Learned estimates of DFT results for materials that may not exist

| Formula | Symmetry | Functional | Remark | Minimum lattice thermal conductivity [W/(m K)] |
|---|---|---|---|---|
| tetragonal Ru3Pd5 | #123 | ML-r2SCAN | probably metallic, and in good metals electrons carry most of the heat | 1.04 |